ML-r²SCAN+rVV10 predicts that the Zn3In2S6 homobilayer (remark: this method failed a lab check) has an interlayer separation energy of 0.501 J/m².

ML-r²SCAN+rVV10 predicts that Sr2Bi2O2Se3 (space group C2/m) (temp. 300 K) has a κ_lat without phonon-isotope scattering of 1.64 W/(m·K).

ML-r²SCAN with hybrid band edges predicts that amorphous Al1O0.33N0.78 on GaP (remark: a learned potential made the glass; this method failed a lab check) has a CBM of Al1O0.33N0.78 relative to GaP of 0.92 eV.

ML-r²SCAN gives a dilute La solute in Cd (space group Im-3m) a heat of solution with respect to the pure elemental solute of -1.05 eV.